Estimates for ideal, clean interfaces

Q: What does ML-r²SCAN+rVV10 give for I4/mcm W2B(101) on Im-3m Mo(110)?
A: The work per unit area to separate the interface into two free surfaces is 5.43 J/m^2.

Q: What does ML-r²SCAN+rVV10 give for the P6<sub>3</sub>/mmc Ti<sub>3</sub>AlC<sub>2</sub> (0001)/Pna2<sub>1</sub> ZnGeN<sub>2</sub> (100) interface (remark: this method failed a lab check: work of separation)?
A: The work per unit area to separate the interface into two free surfaces is 4.19 J/m^2.

Q: What does ML-r²SCAN+rVV10 give for Fd-3m C(110) on I4/mmm Ba2ZrO4(110)?
A: The work per unit area to separate the interface into two free surfaces is 1.49 J/m^2.

Task: estimate the ML-r²SCAN+rVV10 result for the Pm-3m LaPb<sub>3</sub> (100)/Pm-3m ScAl<sub>3</sub> (111) interface.
Answer: work per unit area to separate the interface into two free surfaces 1.67 J/m^2

Q: What does ML-r²SCAN+rVV10 give for the P4/mmm CoPt (100)/Fm-3m BaO (100) interface (remark: this method failed a lab check: work of separation)?
A: The work per unit area to separate the interface into two free surfaces is 1.18 J/m^2.

Task: estimate the ML-r²SCAN+rVV10 result for the Pm-3m BaZrO<sub>3</sub> (100)/P6<sub>3</sub>/mmc SrAgP (10-10) interface.
Answer: work per unit area to separate the interface into two free surfaces 0.88 J/m^2

Task: estimate the ML-r²SCAN+rVV10 result for the Cmmm Ta<sub>5</sub>B<sub>6</sub> (111)/Fm-3m Cu (110) interface.
Answer: work per unit area to separate the interface into two free surfaces 3.84 J/m^2

Q: What does ML-r²SCAN+rVV10 give for the P6<sub>3</sub>/mmc C (0001)/Pnma PbCl<sub>2</sub> (001) interface (remark: this method failed a lab check: work of separation)?
A: The work per unit area to separate the interface into two free surfaces is 0.25 J/m^2.

Q: What does ML-r²SCAN+rVV10 give for P6/mmm CoSn(20-21) on P63/mmc Ti3AlC2(0001)?
A: The work per unit area to separate the interface into two free surfaces is 3.88 J/m^2.

Q: What does ML-r²SCAN+rVV10 give for the Pnma Ca<sub>2</sub>GeO<sub>4</sub> (100)/I4/mmm Sr<sub>4</sub>P<sub>2</sub>O (110) interface?
A: The work per unit area to separate the interface into two free surfaces is 1 J/m^2.

Task: estimate the ML-r²SCAN+rVV10 result for Fd-3m ZnAl2O4(100) on Cmc21 Sr2Nb2O7(010).
Answer: work per unit area to separate the interface into two free surfaces 1.01 J/m^2

Task: estimate the ML-r²SCAN+rVV10 result for the P-3m1 NiTe<sub>2</sub> (0001)/P6<sub>3</sub>/mcm Hf<sub>5</sub>Si<sub>3</sub> (0001) interface.
Answer: work per unit area to separate the interface into two free surfaces 2.58 J/m^2